Estimates from a network trained on simulations for possibly hypothetical materials.

Calculations on Pt2Ge/6H-SiC(0001) with ML-DFT-r2SCAN yield an interfacial energy of 0.56 J m⁻².
With ML-r²SCAN+rVV10, we obtain for Bi8Te9 [R-3m, no. 166] a bulk modulus B0 of 32.4 GPa.
With ML-DFT-r2SCAN, we obtain for a-SiO2/a-HfO2 (oxide layer: 50% Al + 50% Li) (remark: a learned potential made the glass; this method failed a lab check; the HfO2 is largely crystalline) a threshold-voltage change (ΔVTH) of -0.511 V.
Calculations on Fe12CoIr15Pd2 [Cmcm, no. 63] with ML-DFT-r2SCAN yield an estimated band gap of 0.00 eV.
With ML-DFT-r2SCAN, we obtain for Pt11CuGe24 [P2/m] a bulk modulus B0 of 127 GPa.
Calculations on 48Al2O3·30.9SiO2·14.6Sc2O3·6.5SrO glass with ML-DFT-HSE06 (remark: a learned potential made the glass) yield an estimated Eg (with band tails) of 5.50 eV.
With ML-r²SCAN+rVV10, we obtain for ReSb7Te16F48 [P1, no. 1] a bulk modulus B0 of 19.0 GPa.
With ML-DFT-r2SCAN, we obtain for Ti3WIn2 [Pbam] an estimated band gap of 0.00 eV.
Calculations on lithium on the beryllium site in BeS2 [Pa-3, no. 205] (at the chemical potential limit most favorable to the defect) with ML-r²SCAN with HSE06 band edges (remark: further charges may be stable) yield a formation energy for EF in the middle of the band gap of -0.53 eV.
Calculations on Rb2SBr6 [Fm-3m, no. 225] with ML-r²SCAN+rVV10 yield a hole effective mass mp* of 1.49 m_e.
With ML-r²SCAN and r²SCAN+rVV10, we obtain for CsHoS2 [R-3m] a high-frequency dielectric constant of 4.67.
With ML-HSE06 on a learned potential's paths, we obtain for interstitial fluorine diffusion in SnF2 [Cmcm, no. 63] (ion charge: -1, path: the easiest) a diffusion barrier of 0.20 eV.
With ML-HSE06 with spin–orbit coupling, we obtain for the In0.375Ga0.625As/In0.1875Al0.1875Ga0.625As interface, pseudomorphic on In0.75Al0.25As(001) (remark: this method failed a lab check) a conduction band lineup (In0.1875Al0.1875Ga0.625As measured from In0.375Ga0.625As) of 0.29 eV.
With ML-r²SCAN+rVV10, we obtain for the LaRh2(111)/Pd3B(001) interface (remark: this method failed a lab check) a work of separation of 3.22 J m⁻².
With ML-r²SCAN with HSE06's shift, we obtain for 45.9Ta2O5·27Nb2O5·19.8ZrO2·7.2Ga2O3 glass (remark: a learned potential made the glass; this method failed a lab check) an estimated Tauc gap of 4.41 eV.
With ML-DFT-HSE06, we obtain for Si0.54Y0.35Ta0.11O1.561N0.213 glass (remark: a learned potential made the glass) an estimated Eg (with band tails) of 4.58 eV.
With ML-r²SCAN, from the Fermi surface, we obtain for Mo3Pd4 [R-3, no. 148] an average Drude plasma frequency of 2.93 eV.
With ML-r²SCAN+rVV10, we obtain for the NaF(100)/FeSe2(001) interface, fit 3 (remark: this method failed a lab check) a work of separation of 0.27 J m⁻².
Calculations on the In0.375Ga0.625As/MgS0.5625Se0.125Te0.3125 interface, pseudomorphic on InAs(001) with ML-HSE06 with spin–orbit coupling (remark: this method failed a lab check) yield a conduction band lineup (MgS0.5625Se0.125Te0.3125 measured from In0.375Ga0.625As) of 1.39 eV.
Calculations on β-Al0.25In0.25Ga1.5O3/β-In0.5Ga1.5O3 on β-Ga2O3(010) with an ML model of a dielectric-dependent hybrid with spin–orbit coupling (remark: this method failed a lab check) yield a valence band lineup (β-Al0.25In0.25Ga1.5O3 measured from β-In0.5Ga1.5O3) of -0.03 eV.
Calculations on a (110) slab of Sr2BiF2 [I4/mmm, no. 139] with ML-r²SCAN+rVV10 yield an electron work function of 2.93 eV.
With ML-r²SCAN+rVV10, we obtain for W17Si69B9H5 glass (ρ = 2.433 g/cm³) (remark: a learned potential made the glass) a modulus of elasticity of 146 GPa.
With ML-r²SCAN+rVV10, we obtain for the (0001) surface of NaPb3Bi4 [R3m] an electron work function of 3.37 eV.
Calculations on LaCrO3(100) deposited on PbClF(001), fit 2 with ML-r²SCAN+rVV10 with HSE06 band edges yield a valence band lineup (LaCrO3 measured from PbClF) of 0.91 eV.